Surrogate-model predictions

compound & method & interface separation energy [J/m2] \\
\hline
ZnTiO$_{3}$(0001) (R-3)/SiC(110) (F-43m) stack & ML-predicted r2SCAN+rVV10 & 2.01 \\
Mo$_{5}$Si$_{3}$(100) (I4/mcm)/Ti$_{6}$O(10-10) (P-31c) stack & ML-predicted r2SCAN+rVV10 & 5.15 \\